Estimates, from a fitted model

# ML-estimated incompressibility [gigapascals]; ML-estimated melting point [K]; ML-estimated room-temperature thermal conductivity [W/(cm K)]; ML-estimated indentation hardness [gigapascals]
Sm1.9Bi0.1Ir2O7 = 198 1897 0.0323 11.4
Mn2In0.98Ir0.02 = 90 1286 0.113 3.98
Ni2C3 = 218 1449 0.268 14.1
W2Ru2Al2Hf = 230 2194 0.161 9.9
Fe4SrSi12 = 141 1480 0.057 10.6
cubic Rb2SeBr6 (Fm-3m, no. 225) = 16.1 886 0.0057 0.80
NiGaF5 = 54 1251 0.0468 3.89
GeO3V = 136 1725 0.069 11.1
NbSc = 94 1869 0.279 1.54
Ir0.8Ru0.2 = 338 2538 1.21 2.34
Ce10Mn2Br15 (P-1) = 26.0 1158 0.0094 1.53
orthorhombic Re3Si (Cmcm, no. 63) = 328 2420 0.143 13.7
GaYbO3 = 192 2213 0.060 12.5
ScO = 173 2720 0.369 10.9
Br2CoO6 = 23.9 583 0.0249 2.49
orthorhombic Zn3Cs2S4 (Fmmm, no. 69) = 30.7 1344 0.0112 1.66
Li2CeP2O8 = 67 1235 0.0335 5.4
Lu0.96La0.04 = 47.2 1802 0.124 0.89
Ni2Eu4Nd4Br6O9 = 59 1614 0.0224 3.72
K6I4O = 15.2 876 0.0074 0.58
TeCoGe3 = 81 971 0.095 4.19
Fe(BrSe3)3 = 16.8 582 0.0117 1.12
Mg3Hf7Dy2CN12 = 209 2707 0.135 21.1
Sc0.3Y1.7Ir2O7 = 201 1949 0.0384 12.9
LiZrSe2 = 59 1611 0.089 2.58
ScAlO2.7N0.3 = 198 2092 0.052 13.2
LiSb12Fe4 = 92 1044 0.0174 4.19
InCa2Si2 = 54 1265 0.144 4.49
GaH3 = 8.8 233 0.060 1.77
PTaGa = 161 1691 0.134 7.0
Mg0.86Mn0.14Cr2O4 = 195 2491 0.088 12.7
Cu0.8Mn0.2O = 123 1445 0.0461 4.68